chalcopyrite AlAgTe<sub>2</sub>, Ag<sub>i</sub> migration, ion charge: 1, path: the easiest
functional: ML-r2SCAN+rVV10 on a learned potential's paths
migration energy ΔE<sub>m</sub>: 0.10 eV

NiYBaO<sub>4</sub> in P-1, nickel vacancy (Va<sub>Ni</sub>) diffusion, ion charge: 1, path: the easiest
functional: ML-HSE06 on a learned potential's paths
migration energy ΔE<sub>m</sub>: 2.23 eV

Mg2Zr2Be2AlSi4 in Cmm2, Zr migration by the interstitial mechanism, path: the easiest
functional: ML-r2SCAN on a learned potential's paths
migration energy ΔE<sub>m</sub>: 1.12 eV

Pb<sub>2</sub>V<sub>2</sub>Mg<sub>3</sub>Ca<sub>3</sub>O<sub>12</sub> in P-1, calcium vacancy (Va<sub>Ca</sub>) diffusion, ion charge: 2, path: the easiest
functional: ML-r2SCAN on a learned potential's paths
migration energy ΔE<sub>m</sub>: 1.84 eV

La in Im-3m, La migration by the vacancy mechanism, path: the easiest
functional: ML-r2SCAN on a learned potential's paths
migration energy ΔE<sub>m</sub>: 0.30 eV

K2BaMo2O8 in R-3m, Mo migration by the interstitial mechanism, charge: 3, path: the easiest
functional: ML-HSE06 on a learned potential's paths
migration energy ΔE<sub>m</sub>: 0.88 eV

Al<sub>4</sub>Ge<sub>2</sub>O<sub>9</sub>HF<sub>3</sub> in Pc, F<sub>i</sub> migration, ion charge: -1, path: the easiest
functional: ML-HSE06 on a learned potential's paths
migration energy ΔE<sub>m</sub>: 0.65 eV

Ti<sub>4</sub>Ca<sub>3</sub>BaO<sub>12</sub> in P4/mmm, barium vacancy (Va<sub>Ba</sub>) diffusion, ion charge: 2, path: the easiest
functional: ML-r2SCAN on a learned potential's paths
migration energy ΔE<sub>m</sub>: 4.55 eV